Approximate values: calculated results with some random noise added.

The approximate HSE06 data give the (+2/+3) level relative to the valence band maximum for the Cl_C–P_Si center in 4H-carborundum as about 0.6 eV.
Our approximate PBE0 estimate of the (+1/+2) level relative to the valence band maximum for the Al_Ga–F_i center in indium gallium zinc oxide (P2/m, an ordered alloy) (remark: Al_Ga–F_i(+1) can rearrange into a lower defect; Al_Ga–F_i can rearrange into a lower defect) is 0.3 eV.
Within approximate r²SCAN, the (0/+2) level relative to the valence band maximum for the As_N–Be_i center in α-gallium mononitride (remark: the host may rearrange around As_N–Be_i(0)) comes to about 2.18 eV.
Property: (−1/0) level relative to the valence band maximum; system: the Ca_Ga–Ti_Ga center in beta-gallia (remark: at or just beyond a band edge in HSE06); approximate HSE06 value: 3.8 eV.
Q: What is the approximate HSE06 (0/+1) level relative to the valence band maximum for the Sb_Sn–V_Sn center in tetragonal rutile tin(IV) oxide (remark: Sb_Sn–v_Sn(+1) can rearrange into a lower defect; the host may rearrange around Sb_Sn–v_Sn(+1); the host may rearrange around Sb_Sn–v_Sn(0); Sb_Sn–v_Sn can rearrange into a lower defect)? A: 1.50 eV.
In this work, the (+1/+2) level relative to the valence band maximum for the F_O–V_La center in rhombohedral perovskite lanthanum aluminum oxide at the approximate PBE0 level is 0.62 eV.
Checked the approximate PBE0 (0/+1) level relative to the valence band maximum for Al on In's site next to Zn on In's site in bixbyite In2O3 (Ia-3) (remark: the host may rearrange around Al_In–Zn_In(+1)) and got 0.94 eV.
Note that the approximate r²SCAN (−2/−1) level relative to the valence band maximum for the Mg_Ga–Si_As center in cubic gallium monoarsenide is about 0.56 eV.
The approximate r²SCAN prediction for the (−2/0) level relative to the valence band maximum of S on O's site next to a vacancy of Si in α-quartz SiO2 (P3221) is 4.41 eV.
For a system consisting of the point defect N_O in monoclinic gallia, the approximate HSE06 (+1/+2) level relative to the valence band maximum is 1.24 eV.
Here the (−3/−1) level relative to the valence band maximum for the Lu_Hf–Mg_Hf center in monoclinic hafnium dioxide (remark: the host may rearrange around Lu_Hf–Mg_Hf(-1)) is given by approximate HSE06 as about 1.7 eV.
For reference, the approximate r²SCAN (+1/+2) level relative to the valence band maximum for the Mg_Ga–V_Ga center in hexagonal gallium mononitride (remark: Mg_Ga–v_Ga(+2) can rearrange into a lower defect; the host may rearrange around Mg_Ga–v_Ga(+2); the host may rearrange around Mg_Ga–v_Ga(+1); Mg_Ga–v_Ga can rearrange into a lower defect) is -0.39 eV.
Checked the approximate HSE06 (0/+1) level relative to the valence band maximum for F on O's site next to Ti on Hf's site in monoclinic HfO2 (P21/c) and got about 3.08 eV.
For the F_O–Ga_Zr center in baddeleyite (zirconium oxide), approximate r²SCAN gives the (−2/0) level relative to the valence band maximum as about 4.60 eV.
